Estimates from a network trained on simulations for real and hypothetical materials

| compound | space group | method | band gap pressure coefficient [meV/GPa] |
|---|---|---|---|
| Mn2BiPb2F17 | P3121, trigonal | ML-r2SCAN+U | -58 |
| MnThS3 | Cmcm, orthorhombic | ML-r²SCAN | -37 |
| BaCaTaN3 | C2/c | ML-r²SCAN | -4 |
| C16H12Br2HgCr4Cu2 | P-1 | ML-r2SCAN+rVV10 | -16 |
| RbYCoWO6 | P21/m, monoclinic | ML-r2SCAN+U | -22 |
| KPt2S3 | P-3m1 | ML-r²SCAN | -44 |
| In2GaF5 | Cmcm, orthorhombic | ML-r2SCAN+rVV10 | -236 |
| NaBi(SeO4)2 | C2/m, monoclinic | ML-r²SCAN | 27 |
| Cs20Ge6Br2O29 | C2/m, monoclinic | ML-r²SCAN | 63 |
| Mn2FeAs4OsO16 | Cm | ML-r2SCAN+U | -9 |
| Na3CuFe3O8 | R-3m | ML-r2SCAN+U | -6 |